Learned estimates of DFT results for materials that may not exist (not first-principles results)

ML-r²SCAN+rVV10 with HSE06 band edges run on Sn2CdMgAs4 (space group I-4, no. 82), vacancy on the As sublattice (remark: further charges may be stable) finished: charge-state transition level (0/−) referenced to the VBM = 0.5 eV